orthorhombic Bi6Zn5In (Cmmm) was studied in ML-r²SCAN, where its electronic DOS at the Fermi energy equals 0.361 per eV per atom. cubic YHg (Pm-3m) was studied in ML-r²SCAN, where its imaginary part of the dielectric function at 633 nm equals 16.7. Sr2MnO4 (I4/mmm) was studied in ML-r²SCAN+U and PBEsol+U, where its strongest infrared line wavenumber equals 328 cm^-1. tetragonal Li5Ni2O2F5 (I4/mmm) was studied in ML-r²SCAN+U, where its ferromagnetic stabilization energy relative to the lowest competing magnetic order equals -110 meV per magnetic atom.